Machine-learning estimates.

- Na₂Rh₂MoO₆ [C2/m, no. 12]: ML-DFT (r2SCAN) mean electron effective mass 3.8 electron masses
- K₂CaNpSe₄ [P2/m, no. 10]: ML-r2SCAN+rVV10 mean electron effective mass 6.9 electron masses
- SrHf₄(AsO₄)₆ [R3̄, no. 148]: ML-DFT (r2SCAN) mean electron effective mass 0.57 electron masses
- RbDy₂Ag₃S₅ [Cmcm, no. 63]: ML-r2SCAN+rVV10 mean electron effective mass 0.41 electron masses
- Na₃Y(PO₄)₂ [C2/m, no. 12]: ML-DFT (r2SCAN) mean electron effective mass 0.55 electron masses
- Cs2GeTe3 [Cmc21]: ML-r2SCAN+rVV10 mean electron effective mass 0.78 electron masses
- RbKCd₂Sb₂ [P3̄m1, no. 164]: ML-r2SCAN+rVV10 mean electron effective mass 0.071 electron masses
- C₂₀F₁₂Cl₂O₄Ba [P1̄, no. 2]: ML-r2SCAN+rVV10 mean electron effective mass 5.2 electron masses
- Na₂Pa₂TePb₂SO₁₂ [Pnn2, no. 34]: ML-DFT (r2SCAN) mean electron effective mass 12.8 electron masses
- CoCr2Hf3(AsO4)6 [P1]: ML-r2SCAN+U mean electron effective mass 13.2 electron masses
- K2MnS2 [Immm]: ML-DFT (r2SCAN) mean electron effective mass 1.18 electron masses
- KSb₃S₅ [P2₁/c, no. 14]: ML-DFT (r2SCAN) mean electron effective mass 0.85 electron masses
- Ca₃Al₄Ga₈O₂₁ [P1̄, no. 2]: ML-DFT (r2SCAN) mean electron effective mass 0.39 electron masses
- KCuHf₂Se₅ [Cmcm, no. 63]: ML-DFT (r2SCAN) mean electron effective mass 0.71 electron masses
- LiPbAt₃ [P3m1, no. 156]: ML-r2SCAN+rVV10 mean electron effective mass 0.31 electron masses
- K3Sr2NpSe6 [C2/m]: ML-r2SCAN+rVV10 mean electron effective mass 4.6 electron masses